ML-r²SCAN+rVV10 predicts that ordered Zr0.5Ti0.5S3 (Pm) has a largest frequency gap in the phonon band structure of 124 cm^-1. ML-r²SCAN+U predicts that V2Cl3F (C2/m) has a largest frequency gap in the phonon band structure of 21 cm^-1. ML-r2SCAN gives BaGeSi (Pmmm) a largest frequency gap in the phonon band structure of 108 cm^-1. ML-r2SCAN predicts that CdGa2Se3S (P1) has a largest frequency gap in the phonon band structure of 39 cm^-1. ML-r2SCAN predicts that Bi7AlSi8O28 (C2) has a largest frequency gap in the phonon band structure of 148 cm^-1. ML-r2SCAN predicts that Sr2CuIrO6 (I4/mmm) has a largest frequency gap in the phonon band structure of 75 cm^-1. ML-r²SCAN+rVV10 gives GdBe2Bi2 (R-3m) a largest frequency gap in the phonon band structure of 180 cm^-1. ML-r²SCAN+rVV10 predicts that ordered MnI1.5Br0.5 (Cc) has a largest frequency gap in the phonon band structure of 7 cm^-1.